crystal	functional	remark	wetting angle [°]
W(110) bonded to PdCoO2(01−12)	ML-r²SCAN+rVV10	this method failed a lab check	96
Re(0001) on BaO-ended BaTiO3(001) (cubic perovskite structure)	ML-r²SCAN+rVV10	this method failed a lab check	143
Na(110) on TiSi2(010) (C49 structure)	ML-r²SCAN+rVV10	this method failed a lab check	1
Y(0001) bonded to BaO(001)	ML-r²SCAN+rVV10	this method failed a lab check	92